{"compound": "a-Cu0.48Nb0.21B0.17Y0.14", "method": "ML-r2SCAN", "remark": "a learned potential made the glass; the modulus is about 15% above a fully relaxed glass's", "tensile modulus [GPa]": 96}
{"compound": "AlAs0.4375P0.5625/GaAs0.4375Sb0.5625 interface, strained to InP (001)", "method": "ML-HSE06 with spin–orbit coupling", "remark": "this method failed a lab check", "conduction band offset E_c(second layer) − E_c(first layer) [eV]": 0.2}
{"compound": "amorphous Si58Mg34La8 oxynitride with 8% N", "method": "ML-r2SCAN", "remark": "a learned potential made the glass", "predicted bandgap with tail states [eV]": 3.8}
{"compound": "Ti8AlCuHC6", "space_group": "R3, no. 146", "method": "ML-r2SCAN", "shear modulus G [GPa]": 116}
{"compound": "Mo(110)/SnO2(101)", "method": "ML-r2SCAN+rVV10 with HSE06 band edges", "n-type SBH [eV]": -0.3}
{"compound": "NiPd2Te2(11-20) slab", "space_group": "P321, no. 150", "method": "ML-r2SCAN", "surface energy σ [J/m^2]": 0.6}
{"compound": "AgTa0.75Nb0.25O3/BiGaO3 interface, strained to SrTiO3 (001)", "method": "an ML model of a dielectric-dependent hybrid with spin–orbit coupling", "remark": "this method failed a lab check", "valence band offset E_v(first layer) − E_v(second layer) [eV]": -0.2}
{"compound": "Ni2O(SeO4)", "space_group": "P2, no. 3", "method": "ML-r2SCAN+U", "remark": "without LO-TO splitting", "highest phonon wavenumber at q = 0 (without LO–TO splitting) [cm⁻¹]": 878}
{"compound": "YCu3I6", "space_group": "Pmn2_1, no. 31", "system": "evaluated at temperature T = 300 K", "method": "ML-r2SCAN+rVV10", "isotopically pure lattice thermal conductivity [W/m-K]": 0.5}
{"compound": "melt-quenched amorphous Pb0.6C0.25N0.15 (density 2.467 g/cm³)", "method": "ML-r2SCAN+rVV10", "remark": "a learned potential made the glass", "per-atom formation energy [eV/atom]": 0.1}
{"compound": "YSc(PO4)2", "space_group": "I-4m2, no. 119", "method": "ML-r2SCAN", "remark": "without LO-TO splitting", "highest phonon wavenumber at q = 0 (without LO–TO splitting) [cm⁻¹]": 1094}
{"compound": "amorphous Sn58Mg42 oxide", "method": "ML-r2SCAN+rVV10", "remark": "a learned potential made the glass", "density [g cm⁻³]": 5.5}